# Output of a DFT surrogate for materials that may not exist

ML-r²SCAN+rVV10 predicts that amorphous Ta21.8Mg19.3O28.8N30 (remark: a learned potential made the glass) has a mass density (ρ) of 7.03 g/cm^3. ML-r2SCAN predicts that amorphous iron-zirconium-hafnium-phosphorus (57 at.% Fe, 19 at.% Zr, 6 at.% Hf and 18 at.% P) (remark: a learned potential made the glass) has a mass density (ρ) of 7.52 g/cm^3.